At the ML-r2SCAN+rVV10 level, bcc Na(111) on cubic LaSb(100) shows a work function difference (Na minus LaSb) of -1.22 eV.